Rough figures, taken from calculations and perturbed at random.

Modelling vanadium hopping between interstitial positions in α-quartz SiO2 (doubly positive, unpaired electrons: 3) with approximate r²SCAN, one finds that the upper limit of the migration energy for three-dimensional diffusion is about 1.74 eV.
Here the n-type barrier height for rhombohedral Sb2Te3 (0001) covered by face-centered cubic Pt (111) (remark: this method failed a lab check: a barrier's change between two metals on one substrate) is given by approximate r2SCAN+rVV10 with HSE06 band edges as 0.41 eV.
Result for In0.8125Ga0.1875As/AlAs0.4375Sb0.5625 on InP(110), approximate HSE06+SOC level, conduction-band offset (AlAs0.4375Sb0.5625 minus In0.8125Ga0.1875As): 0.87 eV.
[approximate r2SCAN+rVV10] The Wad (unrelaxed) for the ZrSe2 monolayer/CoSi2 (111) interface is 0.55 J/m².
The entry for a Cr (110)/zinc blende-structured BN (110) stack (remark: this method failed its lab check) records the approximate r2SCAN+rVV10 work of separation as about 2.93 J/m².
The E_seg (relative to bulk Si0.75Ge0.25) that approximate r²SCAN assigns to B_Ge or B_Si at the Si0.75Ge0.25/Si(001) interface (sheet concentration of 1.69×10¹⁴ atoms/cm²) (remark: the alloy is an ordered stand-in) is about -0.03 eV.
For a Σ5(210) grain boundary in Cu with S in hole 1 and S for its roomy atom, we find the approximate HSE06 (Ansatz, on a learned potential's structure, mesh ang: 32) E_seg per defect to be -1.56 eV.
In approximate r2SCAN+rVV10, the work of separation associated with SiC (111)B [F-43m] on top of hexagonal Sc2O2S (0001) is 2.2 J/m².
Within approximate r2SCAN+rVV10, the work of separation for hexagonal AuSn (10-10) on top of tetragonal InPS4 (100) (remark: this method failed a lab check: work of separation) comes to about 0.7 J/m².
Density functional theory with approximate r2SCAN+rVV10 with HSE06 band edges puts the valence-band offset (SrH2 minus ZnTe) for orthorhombic SrH2 (011) on top of cubic ZnTe (110) at about -1.11 eV.
The table lists the approximate r2SCAN+rVV10 with HSE06 band edges valence-band offset (La2Zr2O7 minus BaF2) for pyrochlore-type La2Zr2O7 (110) on top of cubic BaF2 (110) as about 2.61 eV.
With approximate r2SCAN with HSE06 band edges, the n-type barrier height for a film of Hf5Ge3 on InGaAs2 (001) (remark: this method failed its lab check) is about 0.39 eV.
The value we adopt for the approximate HSE06 (VASP, unrelaxed, k points: 2) change in electron Schottky barrier height of B for Si in plane 1 (site 3, with 3 Co and 2 Si as neighbours) at a contact of amorphous Co0.50Si0.50 on Si, sample 4 is about 0.25 eV.
Approximate HSE06+SOC puts the conduction-band offset (In0.25Ga0.75As minus In0.1875Al0.8125As) for the In0.1875Al0.8125As–In0.25Ga0.75As heterointerface, coherently strained to (001)-oriented In0.6875Al0.3125P at -0.64 eV.
For a defect pair of phosphorus at the nitrogen position and silicon at the gallium position in hexagonal GaN, the binding energy of the complex (neutral defects, positive = bound) at the approximate HSE level of theory is about -0.05 eV.
For Os on c-BN(001) (remark: this method failed its lab check), the n-type barrier height at the approximate r2SCAN with HSE06 band edges level of theory is 3.77 eV.
Entry for sodium hopping between interstitial positions in zinc-blende BAs (singly positive): approximate HSE migration energy (Em) for three-dimensional transport = about 1.7 eV.
In approximate r²SCAN, the solute segregation energy at the strongest trapping site associated with In in Cu at 650 K is -1.15 eV.
